These calculated values have been blurred a little, so none is exact.

System: the tantalum-lanthanum pair (TaHf–LaHf) in ferroelectric orthorhombic HfO₂; functional: approximate HSE06 hybrid DFT; binding energy (positive if they attract) (La_Hf(-1) + Ta_Hf(0) → La_Hf–Ta_Hf(-1)): about -0.21 eV.
Entry for the hafnium-hafnium pair (HfIn–HfIn) in bixbyite In₂O₃ (Ia3̄): approximate HSE06 hybrid DFT binding energy (positive if they attract) (Fermi level at the host's own trapped hole's level) = about -0.6 eV.
In this work, the binding energy (positive if they attract) (Fermi level at the conduction band's bottom) for the phosphorus-germanium pair (PSi–GeSi) in Si-I at the approximate HSE06 hybrid DFT level is about 0.09 eV.
The value we adopt for the approximate r2SCAN meta-GGA binding energy (positive if they attract) (P_C(+1) + S_C(+1) → P_C–S_C(+2)) of the sulfur-phosphorus pair (SC–PC) in 4H-SiC is -0.28 eV.
For the binding energy (positive if they attract) (Fermi level at the host's own trapped hole's level) for Hf on Ga's site next to Hf on Ga's site in β-Ga2O3 (C2/m), the approximate HSE06 hybrid DFT value is -0.07 eV.
Modelling Mg on Si's site next to N on O's site in α-quartz SiO2 (P3221) (remark: Mg_Si–N_O can rearrange into a lower defect) with approximate PBE0, one finds that the binding energy (positive if they attract) (Mg_Si(-2) + N_O(0) → Mg_Si–N_O(-2)) is -0.23 eV.
With approximate HSE06 hybrid DFT, the binding energy (positive if they attract) (C_N(-1) + v_Al(-2) → C_N–v_Al(-3)) for C on N's site next to a vacancy of Al in wurtzite AlN (P63mc) (remark: C_N–v_Al can rearrange into a lower defect; v_Al can rearrange into a lower defect) is about 0.0 eV.
For the oxygen-germanium pair (Oᵢ–Ge_Si) in low quartz (SiO₂), the binding energy (positive if they attract) (Ge_Si(0) + O_i(-1) → Ge_Si–O_i(-1)) at the approximate r2SCAN meta-GGA level of theory is about 0.5 eV.
At the approximate HSE06 hybrid DFT level, the binding energy (positive if they attract) (Fermi level at the conduction band's bottom) for the zirconium-tungsten pair (ZrHf–WHf) in monoclinic HfO₂ (P2₁/c) (remark: some electrons of W_Hf–Zr_Hf(-3) may be the host's own; some electrons of W_Hf(-3) may be the host's own) is 0.53 eV.
With exchange and correlation described by approximate HSE06 hybrid DFT, the binding energy (positive if they attract) (Fermi level at the conduction band's bottom) for the copper-carbon pair (Cuᵢ–C_O) in α-quartz SiO₂ (P3₂21) (remark: the host may rearrange around C_O–Cu_i(-3); C_O–Cu_i(-3) may not be converged; the host may rearrange around Cu_i(-1)) is 0.72 eV.
As for the indium-gallium pair (InZn–GaZn) in zincite (ZnO), the binding energy (positive if they attract) (Fermi level at the valence band's top) with approximate HSE06 hybrid DFT comes out at about -0.7 eV.
Density functional theory with approximate HSE06 hybrid DFT puts the binding energy (positive if they attract) (v_Zn(-2) + v_Zn(-1) → v_Zn–v_Zn(-3)) for the vacancy-vacancy pair (VZn–VZn) in sphalerite (ZnS) (remark: v_Zn–v_Zn can rearrange into a lower defect) at about -0.46 eV.
With approximate HSE06 hybrid DFT, the binding energy (positive if they attract) (Fermi level at mid-gap) for Cd on In's site next to a vacancy of In in zinc-blende InP (F-43m) (remark: Cd_In–v_In(0) can rearrange into a lower defect; the host may rearrange around Cd_In–v_In(0); Cd_In–v_In can rearrange into a lower defect; v_In can rearrange into a lower defect) is about 1.48 eV.
With exchange and correlation described by approximate HSE06 hybrid DFT, the binding energy (positive if they attract) (C_i(0) + H_i(-1) → C_i–H_i(-1)) for interstitial C next to interstitial H in diamond cubic Si (Fd-3m) is 2.86 eV.
Using approximate PBE0, we find that the binding energy (positive if they attract) (B_Mg(-1) + Sc_Mg(0) → B_Mg–Sc_Mg(-1)) for the scandium-boron pair (ScMg–BMg) in MgO (Fm3̄m) is about 1.2 eV.
